Approximate values from a learned model for real and hypothetical materials:

| formula | space group | system | functional | remark | result |
|---|---|---|---|---|---|
| amorphous Te0.55Se0.29Sb0.16 | - | - | ML-r²SCAN+D3 | a learned potential made the glass | formation energy 0.03 eV/atom |
| Ca4ThZrBe4N8 | P2/m, no. 10 | - | ML-DFT (r2SCAN) | - | bulk modulus 140 GPa |
| CrIn3Fe2Ni18 | I-4m2, no. 119 | (In_Ni + Ni_In) defect complex, charge: 0 | ML-DFT (r2SCAN) | - | energy to exchange two nearby atoms 0.54 eV |
| LiLa2Br7 | P-1 | - | ML-hybrid DFT (HSE06) | - | predicted band gap 4.74 eV |
| amorphous Ca0.57Al0.43O1.21 | - | - | ML-r²SCAN+rVV10 | a learned potential made the glass | formation energy -3.24 eV/atom |
| crystalline Mo3WN4 deposited on a-ZrO2 | - | - | ML-DFT (r2SCAN) | a learned potential made the glass; this method failed a lab check | effective work function 3.99 eV |
| cubic palladium diarsenide (111) deposited on tetragonal copper gallium diselenide (110) | - | - | ML-r²SCAN+rVV10 with HSE06 band edges | this method failed a lab check | electron barrier 0.64 eV |
| amorphous Ge0.47S0.31In0.15Te0.07 | - | - | ML-r²SCAN+rVV10 | a learned potential made the glass | Young's modulus 47.9 GPa |
| Zr2Ni contact on InAlP2(001) | - | - | ML-r²SCAN with HSE06 band edges | this method failed a lab check | electron barrier 0.96 eV |
| Ga3VO6 | F222, no. 22 | N-on-O substitution, in the growth that favours it most | ML-r²SCAN with HSE06 band edges | further charges may be stable | formation energy with Fermi level in mid gap 1.70 eV |
| Pnnm OsSb2(010) on Pm-3m Na3OCl(100) | - | - | ML-r²SCAN+rVV10 with HSE06 band edges | - | valence offset (film less substrate) 1.88 eV |
| MnSe(AsSe4) | Pnma, no. 62 | - | ML-r²SCAN+U | - | predicted band gap 0.00 eV |